Surrogate-model predictions

{"compound": "bulk hexagonal BN", "system": "Ag substituting for B paired with Be on the B site", "method": "estimated HSE06", "remark": "shallow levels aren't counted", "-2/-3 charge-state transition energy above the VBM [eV]": 4.13}
{"compound": "bixbyite Y2O3", "system": "Zr in place of one Y atom next to a Mn interstitial", "method": "ML-HSE06", "binding energy for Zr_Y(+1) + Mn_i(+2) → Zr_Y–Mn_i(+3) [eV]": -0.34}
{"compound": "rutile TiO2", "space_group": "P42/mnm", "system": "first-neighbour pair formed by the O vacancy and a single C interstitial", "method": "ML-predicted HSE06", "binding energy (positive if they attract) (Fermi level at the host's own trapped hole's level) [eV]": 0.19}
{"compound": "HfO2", "system": "W interstitial carrying total charge 0, polar orthorhombic", "method": "estimated HSE06", "migration barrier [eV]": 2.34}